Estimates for ideal, clean interfaces

* SiGe(110) covered by Zr5Ge3(10-10): surrogate r²SCAN+rVV10 (remark: this method failed a lab check: work of separation) work of interfacial separation 3.25 J m⁻²
* SrHg(110) covered by Ta5Si3(110): surrogate r²SCAN+rVV10 work of interfacial separation 2.13 J m⁻²
* BaS3(001) covered by Sc3InN(100): surrogate r²SCAN+rVV10 (remark: this method failed a lab check: work of separation) work of interfacial separation 3.66 J m⁻²
* Sr(0001) covered by CuAu3(111): surrogate r²SCAN+rVV10 work of interfacial separation 2.31 J m⁻²
* W2C(010) covered by LaNi2(110): surrogate r²SCAN+rVV10 work of interfacial separation 3.94 J m⁻²
* Ti3Al(10-10) covered by Mo5Si3(110): surrogate r²SCAN+rVV10 work of interfacial separation 4.29 J m⁻²
* RbLaS2(0001) covered by V2GaC(0001): surrogate r²SCAN+rVV10 (remark: this method failed a lab check: work of separation) work of interfacial separation 0.39 J m⁻²
* InPS4(100) covered by Cd(0001): surrogate r²SCAN+rVV10 (remark: this method failed a lab check: work of separation) work of interfacial separation 0.46 J m⁻²
* P21/c MoO2(100) on P6/mmm ThNi2(10-11): surrogate r²SCAN+rVV10 work of interfacial separation 2.23 J m⁻²
* Fm-3m Rh2P(100) on F-43m AlSb(110): surrogate r²SCAN+rVV10 (remark: this method failed a lab check: work of separation) work of interfacial separation 3.29 J m⁻²
* Ni3S2(10-11) covered by Be(0001): surrogate r²SCAN+rVV10 work of interfacial separation 1.65 J m⁻²
* I4/mmm Y2BiO2(001) on P42/nmc HfO2(100): surrogate r²SCAN+rVV10 (remark: this method failed a lab check: work of separation) work of interfacial separation 1.61 J m⁻²
* trigonal Pr2O3(0001) covered by K2SO4(100): surrogate r²SCAN+rVV10 work of interfacial separation 0.49 J m⁻²
* P63/mmc Be(0001) on P42/mnm ZnF2(110): surrogate r²SCAN+rVV10 (remark: this method failed a lab check: work of separation) work of interfacial separation 0.8 J m⁻²
* CaSO4(100) covered by CaCrO4(100): surrogate r²SCAN+rVV10 work of interfacial separation 0.95 J m⁻²
* P21/m MoTe2(001) on P63/mmc LaSeF(0001): surrogate r²SCAN+rVV10 (remark: this method failed a lab check: work of separation) work of interfacial separation 0.39 J m⁻²